Properties predicted by machine learning for possibly hypothetical materials (not simulated directly).

formula & theory & result \\
\hline
interface of AlGaP (Al fraction 0.875) with GaAs, coherently strained to (001)-oriented AlAs & ML-HSE06 with spin–orbit coupling & estimated band gap of Al$_{0.875}$Ga$_{0.125}$P 1.8 eV \\
In0.125Ga0.875As0.1875P0.8125/GaP on GaAs(001) & ML-HSE06 with spin–orbit coupling & estimated band gap of In$_{0.125}$Ga$_{0.875}$As$_{0.1875}$P$_{0.8125}$ 1.8 eV \\
interface of InGaN (In fraction 0.25) with AlGaN (Al fraction 0.6875), coherently strained to (0001)-oriented In$_{0.3125}$Al$_{0.6875}$N & ML-HSE06 with spin–orbit coupling & estimated band gap of In$_{0.25}$Ga$_{0.75}$N 2.3 eV \\
In0.1875Al0.0625Ga0.75As/GaAs on InP(110) & ML-HSE06 with spin–orbit coupling & estimated band gap of In$_{0.1875}$Al$_{0.0625}$Ga$_{0.75}$As 0.6 eV \\
interface of In$_{0.375}$Al$_{0.1875}$Ga$_{0.4375}$As with AlAsSb (Sb fraction 0.4375), coherently strained to (110)-oriented In$_{0.625}$Al$_{0.375}$As & ML-HSE06 with spin–orbit coupling & estimated band gap of In$_{0.375}$Al$_{0.1875}$Ga$_{0.4375}$As 0.8 eV \\
interface of GaAsSb (Sb fraction 0.5) with In$_{0.4375}$Al$_{0.1875}$Ga$_{0.375}$As, coherently strained to (001)-oriented InP & ML-HSE06 with spin–orbit coupling & estimated band gap of GaAs$_{0.5}$Sb$_{0.5}$ 0.7 eV \\
interface of Al$_{0.5625}$Ga$_{0.4375}$As$_{0.6875}$Sb$_{0.3125}$ with Zn$_{0.125}$Mg$_{0.875}$S$_{0.0625}$Se$_{0.9375}$, coherently strained to (110)-oriented Ge & ML-HSE06 with spin–orbit coupling & estimated band gap of Al$_{0.5625}$Ga$_{0.4375}$As$_{0.6875}$Sb$_{0.3125}$ 1.2 eV \\
GaAs0.0625P0.3125Sb0.625/In0.375Al0.625As0.5P0.5 on In0.344Ga0.656P(001) & ML-HSE06 with spin–orbit coupling & estimated band gap of GaAs$_{0.0625}$P$_{0.3125}$Sb$_{0.625}$ 0.8 eV \\
interface of InAlAs (In fraction 0.0625) with In$_{0.5625}$Al$_{0.4375}$As$_{0.375}$P$_{0.625}$, coherently strained to (001)-oriented InP & ML-HSE06 with spin–orbit coupling & estimated band gap of In$_{0.0625}$Al$_{0.9375}$As 1.7 eV \\
interface of In$_{0.625}$Ga$_{0.375}$P$_{0.1875}$Sb$_{0.8125}$ with AlGaSb (Al fraction 0.875), coherently strained to (001)-oriented In$_{0.5}$Ga$_{0.5}$Sb & ML-HSE06 with spin–orbit coupling & estimated band gap of In$_{0.625}$Ga$_{0.375}$P$_{0.1875}$Sb$_{0.8125}$ 0.16 eV \\
interface of InP with In$_{0.625}$Al$_{0.375}$As$_{0.6875}$Sb$_{0.3125}$, coherently strained to (001)-oriented AlAs & ML-HSE06 with spin–orbit coupling & estimated band gap of InP 1.4 eV \\
interface of In$_{0.3125}$Ga$_{0.6875}$As$_{0.25}$Sb$_{0.75}$ with In$_{0.1875}$Ga$_{0.8125}$As$_{0.125}$Sb$_{0.875}$, coherently strained to (001)-oriented InAs & ML-HSE06 with spin–orbit coupling & estimated band gap of In$_{0.3125}$Ga$_{0.6875}$As$_{0.25}$Sb$_{0.75}$ 0.30 eV \\
GaAs/In0.25Ga0.75P on GaAs0.25P0.75(110) & ML-HSE06 with spin–orbit coupling & estimated band gap of GaAs 1.3 eV \\
interface of GaAsSb (Sb fraction 0.0625) with GaPSb (Sb fraction 0.3125), coherently strained to (110)-oriented Al$_{0.9375}$Ga$_{0.0625}$P & ML-HSE06 with spin–orbit coupling & estimated band gap of GaAs$_{0.9375}$Sb$_{0.0625}$ 1.0 eV \\
Al0.25Ga0.75As0.125Sb0.875/AlSb on InAs(001) & ML-HSE06 with spin–orbit coupling & estimated band gap of Al$_{0.25}$Ga$_{0.75}$As$_{0.125}$Sb$_{0.875}$ 0.8 eV \\
interface of ZnTe with GaPSb (Sb fraction 0.5), coherently strained to (001)-oriented InP & ML-HSE06 with spin–orbit coupling & estimated band gap of ZnTe 1.9 eV \\
interface of GaAsP (P fraction 0.875) with GaAsP (P fraction 0.9375), coherently strained to (001)-oriented GaAs & ML-HSE06 with spin–orbit coupling & estimated band gap of GaAs$_{0.125}$P$_{0.875}$ 1.6 eV \\
In0.9375Ga0.0625As0.6875P0.3125/Al0.8125Ga0.1875P on GaAs0.1875P0.8125(001) & ML-HSE06 with spin–orbit coupling & estimated band gap of In$_{0.9375}$Ga$_{0.0625}$As$_{0.6875}$P$_{0.3125}$ 0.6 eV \\
interface of In$_{0.125}$Ga$_{0.875}$As$_{0.8125}$P$_{0.1875}$ with AlAs, coherently strained to (001)-oriented InP & ML-HSE06 with spin–orbit coupling & estimated band gap of In$_{0.125}$Ga$_{0.875}$As$_{0.8125}$P$_{0.1875}$ 0.7 eV \\
interface of In$_{0.1875}$Ga$_{0.8125}$As$_{0.5}$P$_{0.5}$ with Al$_{0.4375}$Ga$_{0.5625}$As$_{0.5}$Sb$_{0.5}$, coherently strained to (001)-oriented InAs & ML-HSE06 with spin–orbit coupling & estimated band gap of In$_{0.1875}$Ga$_{0.8125}$As$_{0.5}$P$_{0.5}$ 0.42 eV \\
interface of InAlAs (In fraction 0.0625) with Al$_{0.5625}$Ga$_{0.4375}$P$_{0.8125}$Sb$_{0.1875}$, coherently strained to (001)-oriented GaAs & ML-HSE06 with spin–orbit coupling & estimated band gap of In$_{0.0625}$Al$_{0.9375}$As 1.9 eV \\
interface of GeSn (Sn fraction 0.125) with SiGe (Ge fraction 0.125), coherently strained to (001)-oriented InP & ML-HSE06 with spin–orbit coupling & estimated band gap of Ge$_{0.875}$Sn$_{0.125}$ 0.21 eV \\
interface of ZnCdSe (Zn fraction 0.6875) with AlGaAs (Al fraction 0.1875), coherently strained to (001)-oriented GaAs & ML-HSE06 with spin–orbit coupling & estimated band gap of Zn$_{0.6875}$Cd$_{0.3125}$Se 1.9 eV \\
interface of AlGaSb (Al fraction 0.6875) with InAlP (In fraction 0.8125), coherently strained to (001)-oriented In$_{0.3125}$Al$_{0.6875}$Sb & ML-HSE06 with spin–orbit coupling & estimated band gap of Al$_{0.6875}$Ga$_{0.3125}$Sb 1.1 eV \\